Crystal; Space group; Method; Estimated band gap [eV]
trigonal La3In3Ga5Sn6; P-31m, #162; ML-r²SCAN; 0.0
Cd3PI3; Pm; ML-TASK; 2.7